Machine-learning estimates, not calculations

ML-predicted HSE06 predicts that the B_In-Se_O pair in bixbyite In2O3 has a binding energy evaluated at the host's own trapped hole's level of 1.74 eV.
surrogate HSE06 predicts that a Be_i interstitial beside a germanium vacancy in diamond-cubic Ge (Fd-3m) has a neutral complex dissociation energy of 2.59 eV.